Approximate values from a learned model (not first-principles results):

| formula | symmetry | case | functional | remark | result |
|---|---|---|---|---|---|
| β-Al$_{1.25}$In$_{0.5}$Ga$_{0.25}$O$_3$/β-Ga$_2$O$_3$ heterojunction on β-AlGaO$_3$(−201) | - | - | an ML model of a dielectric-dependent hybrid with spin–orbit coupling | this method failed a lab check | conduction band step from β-Al$_{1.25}$In$_{0.5}$Ga$_{0.25}$O$_3$ to β-Ga$_2$O$_3$ -0.54 eV |
| Ag2CaSiTe4 | I-42m | Ag on Ca's site | ML-r2SCAN+rVV10 with HSE06 band edges | further charges may be stable | acceptor ionization energy (0/-1) 0.10 eV |
| GdAuBa | P63/mmc | - | ML-r2SCAN+rVV10 | - | compression modulus 34.2 GPa |
| glassy Si$_{0.55}$B$_{0.25}$K$_{0.2}$O$_{1.575}$ | - | - | ML-r2SCAN+rVV10 | a learned potential made the glass | ΔE$_f$ -2.78 eV per atom |
| SrCs$_4$H$_6$ | R-3c | - | ML-r2SCAN | - | ε$_s$ 8.9 |
| C12H17N3O2 | P-1 | (10-1) surface, from the bulk band edges | ML-HSE06 | - | valence band maximum below the vacuum level 5.68 eV |
| NaNbO$_3$/CaSnO$_3$ heterojunction on SrTiO$_3$(001) | - | - | an ML model of a dielectric-dependent hybrid with spin–orbit coupling | this method failed a lab check | valence band step from CaSnO$_3$ to NaNbO$_3$ 0.64 eV |
| interface between Rh (111) and Mo$_2$N (001) | - | - | ML-r2SCAN+rVV10 | this method failed a lab check | work of separation W$_{sep}$ 4.17 J/m^2 |
| SrLa3Zr2NbN5 | P1 | - | ML-r2SCAN | - | G 58 GPa |
| NbCa$_6$O$_8$ | Fm-3m | (3 3 1) surface plane | ML-r2SCAN | - | specific surface energy 0.88 J/m^2 |
| InCeLi$_4$F$_{11}$ | C2 | - | ML-r2SCAN | - | optical dielectric constant 2.41 |
| Rb4Ru2H7P4O18 | P21/c | - | ML-r2SCAN | - | estimated bandgap 0.57 eV |
| amorphous Te47Al37Sc9Ta7 oxide | - | - | ML-r2SCAN | a learned potential made the glass | formation energy E$_f$ -2.30 eV per atom |
| TbKS$_2$ | R-3m | Tm$_\text{Tb}$ | ML-r2SCAN+rVV10 with HSE06 band edges | further charges may be stable; 4f levels left out | (+1/0) charge transition level above the VBM 0.01 eV |
| TaVC2 | Pmma | (011) surface | ML-r2SCAN | - | specific surface energy 2.14 J/m^2 |
| Zn$_2$PbK$_2$Se$_4$ | C2/m | (3 1 0) surface plane | ML-RPBE | - | ΔE$_{ads}$(CO) at the RPBE level -0.14 eV |
| Ta$_8$B$_3$Te$_8$C | Pm | (1 0 -1) surface plane | ML-PBEsol | - | specific surface energy 0.12 J/m^2 |
| W$_4$VFeSe$_{12}$ | Pm | - | ML-HSE06 | - | estimated bandgap 0.14 eV |
| Co$_2$Gd$_2$Cl | P6$_3$/mmc | - | ML-r2SCAN | - | formation energy from the elements -0.77 eV per atom |
| a-Ni$_{0.74}$Ta$_{0.13}$La$_{0.13}$ | - | - | ML-r2SCAN | a learned potential made the glass | density 9.79 g/cm3 |
| AlSmSF$_4$ | P2$_1$/c | S vacancy (V$_\text{S}$) diffusion, ion charge: 2, path: the easiest | ML-r2SCAN+rVV10 on a learned potential's paths | - | migration barrier E$_m$ 1.37 eV |
| TiW6Re3 | R-3m | (10-14) surface | ML-RPBE | - | ΔE$_{ads}$(OH) at the RPBE level -1.40 eV |
| GaTi$_2$Zr$_2$C$_3$ | P6$_3$/mmc | - | ML-r2SCAN | - | compression modulus 176 GPa |
| Mg$_3$TeO$_6$ (magnesium orthotellurate) | R-3 | C$_\text{O}$ | ML-r2SCAN with HSE06 band edges | further charges may be stable | (+1/0) charge transition level above the VBM 3.51 eV |
| Ca2PdO3 | Immm | (010) surface, from the bulk band edges | ML-r2SCAN | - | valence band maximum below the vacuum level 3.88 eV |
| Gd$_2$O | C2/c | - | ML-r2SCAN | - | ρ(300 K) 96 μΩ·cm |
| AlAs0.75P0.25/Cd0.25Mg0.75S on GaAs(001) | - | - | ML-HSE06 with spin–orbit coupling | this method failed a lab check | conduction band step from AlAs$_{0.75}$P$_{0.25}$ to Cd$_{0.25}$Mg$_{0.75}$S -0.04 eV |
| RbMnF$_3$ (100) [Pm-3m]/Cu$_2$CdSnTe$_4$ (101) [I-42m] interface | - | - | ML-r2SCAN+rVV10 with HSE06 band edges | - | valence band step from Cu$_2$CdSnTe$_4$ to RbMnF$_3$ -1.77 eV |
| CuAu$_3$ (100) [Pm-3m]/CuInS$_2$ (101) [I-42d] | - | - | ML-r2SCAN+rVV10 with HSE06 band edges | this method failed a lab check | Φ$_{Bn}$ 0.37 eV |
| Cu$_2$SiS$_3$ (010) [Cc]/ZnGa$_2$O$_4$ (100) [Fd-3m] interface | - | - | ML-r2SCAN+rVV10 with HSE06 band edges | - | valence band step from ZnGa$_2$O$_4$ to Cu$_2$SiS$_3$ 3.19 eV |
| Sr5Ge3 on N-terminated diamond(001) | - | - | ML-r2SCAN with HSE06 band edges | this method failed a lab check | Φ$_{Bn}$ 3.32 eV |
| SnAu | Pnma | (2 0 1) surface plane | ML-r2SCAN | - | WF 4.36 eV |